Estimates from a network trained on simulations for real and hypothetical materials

crystal; space group; theory; result
Sc10In2Co3Pt8; C2; ML-DFT (r2SCAN); −ε′/ε″ (633 nm) 0.1
Cu1 Ge2 Rh4; R-3m; ML-DFT (r2SCAN); mean imaginary part of the interband dielectric function from 800 to 2500 nm 24
As3 Rh4 Se5; R3; ML-r2SCAN+rVV10; crystal density 8.1 g/cm3
C30H28Br2O14Zn3; P-1; ML-r2SCAN+rVV10 shifted to the HSE06 gap; Δn (long-wavelength limit) 0.3